Surrogate-model predictions

compound; method; remark; ideal work of separation (W_sep) [J/m²]
film of hexagonal Er(10-10) on cubic ZnS(110); ML-predicted r2SCAN+rVV10; this method failed a lab check: work of separation; 2
film of hexagonal Nb3S4(11-20) on orthorhombic Ag2BaSnS4(010); ML-predicted r2SCAN+rVV10; this method failed a lab check: work of separation; 0.7
film of hexagonal NbSe2(0001) on tetragonal Sm2O2Te(101); ML-predicted r2SCAN+rVV10; this method failed a lab check: work of separation; 0.8
film of hexagonal LaGa2(0001) on tetragonal Ba4As2O(001); ML-predicted r2SCAN+rVV10; this method failed a lab check: work of separation; 1.1